crystal, symmetry, case, method, surface energy per unit area [J/m2]
Zr-Ir compound Zr3Ir5, "Cmmm, No. 65", (010) facet, ML-r2SCAN+rVV10, 2.75
platinum germanide (Pt2Ge), "Immm, No. 71", (001) facet, ML-r²SCAN, 1.23
Fe6Cu3Ni7W2, C2/m, (100) surface, ML-r²SCAN, 2.38
CsNaAg2GeTe4, Fmm2, (110) surface, ML-r2SCAN+rVV10, 0.31
Li-Sr-In compound LiSr3In, "Cmcm, No. 63", (100) facet, ML-r²SCAN, 0.48
half-Heusler GdNiSb, -, (311) facet, ML-r2SCAN+rVV10, 1.52
BaGeAsP, I212121, (011) surface, ML-r²SCAN, 0.53
potassium zirconium oxide (K2Zr2O5), "C2/m, No. 12", (110) facet, ML-r2SCAN+rVV10, 0.71
ZrSbP, "I4mm, No. 107", (110) facet, ML-r²SCAN, 0.83
Pt15B16As, Cm, (20-1) surface, ML-r²SCAN, 1.22
molybdenum oxide (MoO3), "Fd-3m, No. 227", (210) facet, ML-r2SCAN+U, 0.36
Pr3Si2O8Br, C2/c, (101) surface, ML-r²SCAN, 0.95
Tm4Zn3C4, P-1, (11-1) surface, ML-r²SCAN, 1.21
Mg-Sc-Rh compound Mg7Sc8Rh2, "Cm, No. 8", (20-1) facet, ML-r²SCAN, 0.99
Hf2Sb6Ge, "Fm-3m, No. 225", (311) facet, ML-r²SCAN, 0.37
yttrium silver silicide (YAgSi2), "Cmcm, No. 63", (010) facet, ML-PBEsol, 1.16